A fitted model's guesses for known or invented materials (not calculations).

amorphous 48Ta2O5–42Nb2O5–10Y2O3 (mol%) was studied in ML-r2SCAN+rVV10 (remark: a learned potential made the glass), where its Young's modulus equals 79 GPa.
Within ML-r2SCAN+rVV10, amorphous Zr39Hf25Al20Ti16 oxide (remark: a learned potential made the glass) is found to have a Young's modulus of 141 GPa.
Within ML-r2SCAN+rVV10, amorphous Si49Zr36Ti15 oxide (remark: a learned potential made the glass) is found to have a Young's modulus of 85 GPa.
Within ML-r2SCAN+rVV10, a-Zr50C50 (2.487 g/cm3) (remark: a learned potential made the glass) is found to have a Young's modulus of 189 GPa.
amorphous 63.9Ta2O5–36.1PbO (mol%) was studied in ML-r2SCAN+rVV10 (remark: a learned potential made the glass), where its Young's modulus equals 69 GPa.
Within ML-r2SCAN+rVV10, a-Si68H20C12 (2.088 g/cm3) (remark: a learned potential made the glass) is found to have a Young's modulus of 93 GPa.
Within ML-r2SCAN+rVV10, amorphous 90.1ZnO–9.9In2O3 (mol%) (remark: a learned potential made the glass) is found to have a Young's modulus of 93 GPa.
amorphous 56B2O3–44Nb2O5 (mol%) was studied in ML-r2SCAN+rVV10 (remark: a learned potential made the glass), where its Young's modulus equals 51 GPa.